Estimates, from a fitted model

# ML-estimated room-temperature thermal conductivity [W/(m K)]; ML-estimated melting point [kelvins]; ML-estimated average volume per atom [Å³]; ML-estimated modulus of compression [GPa]
strontium thioaluminate (SrAl2S4): 2.3 1545 23.3 41.8
Zn0.02Cd0.98S: 10 1649 24.9 61
ErRe4SbSe2O15: 2.1 1056 16.74 45.3
VCo2P2: 9 1606 11.63 179
MgDyBi: 3.7 1542 26.8 54
Y5AgS8: 1.9 1829 22.9 74
Nd3AlO6: 2.8 2321 14.55 138
Er4AsSe3: 13 2428 22.9 84